Estimates for ideal, clean interfaces

## PrHg(111)/Ru(10-11)
estimated r2SCAN+rVV10 results
work of separation (WoS): 3.44 J/m^2

## Cu(111) on NiSi(210)
estimated r2SCAN+rVV10 results
remark: this method has passed no lab check, and failed one on pairs that react
interfacial cleavage energy: 3.12 J/m^2

## Ti5Se4(100)/TaB2(10-11)
estimated r2SCAN+rVV10 results
work of separation (WoS): 0.87 J/m^2

## Ti2AlN(0001)/Sr3SnO(100)
estimated r2SCAN+rVV10 results
work of separation (WoS): 2.09 J/m^2

## RbLaS2(10-14)/Cu2HgSiTe4(001)
estimated r2SCAN+rVV10 results
work of separation (WoS): 0.63 J/m^2

## VN(100)/NaAlF4(010)
estimated r2SCAN+rVV10 results
remark: this method failed a lab check: work of separation
work of separation (WoS): 0.27 J/m^2

## I4/mcm Zr2Si(211) on P63/mmc Tm(10-11)
estimated r2SCAN+rVV10 results
work of separation (WoS): 2.76 J/m^2

## P63/mmc Ho(0001) on Pbam Y4C5(010)
estimated r2SCAN+rVV10 results
work of separation (WoS): 2.95 J/m^2

## Be(10-10)/Cu3Al(100)
estimated r2SCAN+rVV10 results
work of separation (WoS): 3.31 J/m^2

## SiO2(100) [P4_12_12]/SrHCl(001)
estimated r2SCAN+rVV10 results
work of separation (WoS): 1.04 J/m^2

## Re(0001)/TlErS2(0001)
estimated r2SCAN+rVV10 results
remark: this method failed a lab check: work of separation
work of separation (WoS): 0.78 J/m^2

## hexagonal Si3N4(10-10)/LaCuO2(01-12)
estimated r2SCAN+rVV10 results
work of separation (WoS): 1.75 J/m^2

## Gd2BiO2(001)/Ir2Si(100)
estimated r2SCAN+rVV10 results
work of separation (WoS): 3.54 J/m^2

## Nb3Pt(110)/Al(100)
estimated r2SCAN+rVV10 results
work of separation (WoS): 4.04 J/m^2

## SrHg(110)/ZnSb(100)
estimated r2SCAN+rVV10 results
remark: this method failed a lab check: work of separation
work of separation (WoS): 1.04 J/m^2

## TiRe(110)/RbNdSe2(0001)
estimated r2SCAN+rVV10 results
remark: this method failed a lab check: work of separation
work of separation (WoS): 0.49 J/m^2